Estimates, from a fitted model

Columns: ML-estimated elastic constant c44 [GPa]; ML-estimated T_m [K]
LiZnF3: 40.6 1024
GeO<sub>1.88</sub>S<sub>0.12</sub>: 31.7 1296
cesium potassium rubidium chloride (Cs<sub>0.01</sub>K<sub>0.99</sub>RbCl<sub>2</sub>) (Fm-3m, cubic): 5.4 948
Ga7Mo3: 83 1437
NbB<sub>1.8124</sub>O<sub>0.1576</sub>: 211 2960
gadolinium nickel gallium carbide (GdNi<sub>2</sub>Ga<sub>2</sub>C): 56 1475
LuMn2Al2C: 81 1570
Mn<sub>2.43</sub>Fe<sub>0.47</sub>Ca<sub>0.12</sub>Al<sub>1.98</sub>Si<sub>1.8</sub>Ge<sub>1.2</sub>O<sub>12</sub>: 84 1612
Mg3Al1.6Fe0.4Si3O12: 91 1753